This document contains no calculations or measurements, only machine-learned estimates of what each named method would give. Some random noise has been added.

ML-r2SCAN predicts the segregation energy for one Ga atom in place of a host Si atom at the interface of Si(110) with an overlayer of Cr3Si (A15) (remark: an idealized interface) to be about -0.6 eV.
Note that the ML-r2SCAN dopant segregation energy (best interface site relative to the semiconductor interior, negative if the interface is preferred) for an interface between TaSn2 and SiGe(001) containing the Al-on-Si substitution (remark: an idealized interface) is -0.81 eV.
Question: For a single Li interstitial in the interfacial region of Lu/Si(001) (remark: an idealized interface), what is the interfacial segregation energy (energy at the preferred interface site, taking the semiconductor interior as zero) in ML-r2SCAN? Answer: -0.43 eV.
The interfacial segregation energy for Sn on the Si sublattice at the buried interface of amorphous Ta0.8Zr0.2O2.4-covered SiGe3(001) (remark: an idealized interface; a learned potential made the glass), according to ML-r2SCAN, is -0.1 eV.
ML-r2SCAN | C at a site normally held by Si at the interface that Si(111) forms with Zr5Si3 (remark: an idealized interface) | interfacial segregation energy (energy at the preferred interface site, taking the semiconductor interior as zero) | about -1.6 eV
If ML-r2SCAN is used for the Mo interstitial sitting between the Fe3Si film and the SiGe(110) surface (remark: an idealized interface), the resulting best-site segregation energy (interface minus semiconductor interior) is -2.1 eV.
In the case of the Cu interstitial located at the SiGe(001)/amorphous Ti0.8B0.2O1.63N0.18 boundary (remark: an idealized interface; a learned potential made the glass), the dopant segregation energy (best interface site relative to the semiconductor interior, negative if the interface is preferred) from ML-r2SCAN is -0.7 eV.
The ML-r2SCAN dopant segregation energy (best interface site relative to the semiconductor interior, negative if the interface is preferred) for one Se atom in place of a host Si atom at the buried interface of Ni3Ge-covered SiGe(001) (remark: an idealized interface) is about -1.6 eV.
What does ML-r2SCAN give for the bulk-to-interface segregation energy of the Cl interstitial at the junction of Pt and Si(001) (remark: an idealized interface)? about -3.56 eV.
ML-r2SCAN segregation energy per dopant atom for an extra Sc atom between lattice sites at the Nb3Pt (relaxed from COD 1538015)/Si(001) interface (remark: an idealized interface): -2.6 eV.
ML-r2SCAN | the C interstitial at the Ir2Si/Ge(111) interface (remark: an idealized interface) | bulk-to-interface segregation energy | -2.07 eV
If you need the bulk-to-interface segregation energy for one Se atom in place of a host Si atom at the boundary between Si(111) and a film of YCu2 (remark: an idealized interface), ML-r2SCAN gives about -2.7 eV.
Based on ML-r2SCAN, the dopant segregation energy (best interface site relative to the semiconductor interior, negative if the interface is preferred) for Ag at an interstitial site at the interface that Si(111) forms with Bi (arsenic type) (remark: an idealized interface) is estimated at about -2.2 eV.
The value we adopt for the ML-r2SCAN interfacial segregation energy of Ga occupying one Si site at the boundary between Si(111) and a film of ZrW2 (relaxed from COD 1540828) (remark: an idealized interface) is -1.2 eV.
For the Sn_Si substitutional defect at the buried interface of Ta2AlC-covered Si(111) (remark: an idealized interface), the ML-r2SCAN segregation energy per atom (most stable interface position minus a position inside the semiconductor) is -0.2 eV.
Evaluating the segregation energy (final minus initial energy as the dopant leaves the semiconductor interior for the best interface site) for an interface between NiP and Si(110) containing an interstitial Pt atom (remark: an idealized interface) with ML-r2SCAN gives about -2.3 eV.
The ML-r2SCAN prediction for the segregation energy (energy change on moving the dopant from inside the semiconductor to its most stable interface site) of an interface between TaRh3 and Ge(110) containing an extra Pd atom between lattice sites (remark: an idealized interface) is -1.4 eV.
